All results below come from a machine-learned surrogate that estimates what the named method would give; none is a calculation or measurement. Some random noise has been added.

For Cr(110) on TaN(110) (rock salt structure) with 13.5 atoms/nm² of Cl where the two meet (remark: not checked against measurements), we find the ML-predicted r2SCAN work of separation (relaxed, with the impurity staying on whichever surface gives the lower energy) to be 2.4 J/m².
In the ML-predicted r2SCAN description of the K(110)/Si-ended X1 oxyorthosilicate-type La2SiO5(010) stack with Cl impurities at 1.1e15 cm⁻² between the layers (remark: not checked against measurements), the impurity-modified work of separation is 0.30 J/m².
Evaluating the relaxed work of separation for the Au(111)/YOF(0001) (rhombohedral oxyfluoride structure) stack with 2.0 F atoms per square nanometre between the layers (remark: this method failed a lab check: a work of adhesion's change between two substrates) with ML-predicted r2SCAN+rVV10 gives 0.82 J/m2.
Note on Rh(001) on ZnGa2O4(001) (spinel structure) with S at 13.0 atoms per nm² between them (remark: this method failed a lab check: a work of adhesion's change between two substrates): relaxed film-substrate work of separation with ML-predicted r2SCAN+rVV10 is about 0.6 J/m².
ML-predicted r2SCAN+rVV10 puts the work of separation after relaxation for Au(111) on C49-type TiSi2(001) with Cr at an areal density of 5.1 nm^-2 trapped beneath the film (remark: this method has passed no lab check, and failed one on pairs that react) at about 2.6 J/m2.
Our ML-predicted r2SCAN+rVV10 estimate of the relaxed work of adhesion for the CuZn(110)/TaN(001) (rock salt structure) interface with 1.7e14 O atoms per square centimetre (remark: this method has passed no lab check, and failed one on pairs that react) is 1.9 J/m2.
For In(101)/TaN-ended ε-Fe2N-type Ta2N(11-21) with N at 0.55 monolayer coverage between film and substrate (remark: this method has passed no lab check, and failed one on pairs that react), ML-predicted r2SCAN+rVV10 gives the interfacial work of separation (both surfaces relaxed, impurity retained by the one that binds it more strongly) as about 0.7 J/m2.
We consider an overlayer of Ag(001) on CaF2(111) (fluorite structure) with Si at 1/4 monolayer coverage at the buried interface (remark: this method failed a lab check: a work of adhesion's change between two substrates), for which the ML-predicted r2SCAN+rVV10 relaxed work of separation is about 0.43 J/m2.
